{"compound": "NH4MnBr3", "space_group": "I4/m", "method": "ML-r2SCAN", "average linear thermal expansivity at T = 300 K [ppm/°C]": 26.1}